compound	space group	case	method	four phonon percent of heat carrying phonons scattering
MgTiMoO6	P4_2nm, no. 102	evaluated at temperature T = 300 K	ML-r2SCAN	16